{"formula": "InLaCaCl6", "sg": "P-31m", "xc": "ML-r2SCAN+rVV10", "average volume per atom [A^3/atom]": 32.8}
{"formula": "K6In3TeSe3F25", "sg": "C2", "xc": "ML-r2SCAN", "energy of the next conduction band above the lowest one [eV]": 0.14}